Machine-learning estimates, not calculations

Crystal  Space group  Case  Functional  Remark  Result
β-Si3N4  -  first-neighbour pair formed by Sn occupying one Si site and the Mn_i defect  ML-predicted HSE06  shallow levels aren't counted  thermodynamic charge transition level (0/-1) from the valence band 3.76 eV
zinc-blende SiGe  -  H_i interstitial beside Sb at a Si site, an ordered alloy  ML-estimated HSE06  -  energy lowering upon pairing, Sb_Si(+1) + H_i(+1) → Sb_Si–H_i(+2) -0.32 eV
anatase TiO2  -  C on O's site next to interstitial Co  ML-predicted HSE06  shallow levels aren't counted  depth of the +2/+1 level below the CBM 0.55 eV
C-type Sc2O3  -  nearest-neighbour configuration of one Co atom in an interstitial position and Mo at a site normally held by Sc  ML-estimated HSE06  -  binding energy (positive if they attract) (Mo_Sc(-1) + Co_i(0) → Mo_Sc–Co_i(-1)) 1.07 eV
silicon  -  Mn atom at an interstitial site paired with an extra, interstitial Ni atom  ML-HSE06  -  binding energy with pair and constituents neutral 0.34 eV
wurtzite GaN  -  Si on the N sublattice next to the Sn_Ga substitutional defect  ML-HSE06  -  binding energy (positive if they attract) (Si_N(-1) + Sn_Ga(+1) → Si_N–Sn_Ga(0)) 0.86 eV
α-quartz SiO2  -  extra, interstitial Cu atom next to an extra, interstitial H atom  ML-estimated HSE06  -  binding energy (positive if they attract) (Cu_i(+1) + H_i(+1) → Cu_i–H_i(+2)) -1.08 eV
InGaZnO4  P2/m  Mn on In's site next to Ti on Zn's site, an ordered alloy  estimated HSE06  shallow levels aren't counted  transition level for +3/+2 relative to the VBM 0.28 eV
zinc-blende AlAs  -  Cl_i interstitial paired with a H interstitial  ML-predicted HSE06  shallow levels aren't counted  (0/-2) level measured from the valence band maximum 1.82 eV
θ-Al2O3  -  Na-on-Al substitution and a single Al vacancy side by side  ML-HSE06  shallow levels aren't counted  transition level above valence band (-4/-5) 3.24 eV
o-HfO2  Pca21  P on O's site next to Ti on Hf's site  ML-HSE06  -  binding energy of the +3 complex 1.53 eV
quartz-type GeO2  -  interstitially diffusing N with charge 0  ML-estimated r2SCAN  -  hopping barrier for long-range diffusion 1.37 eV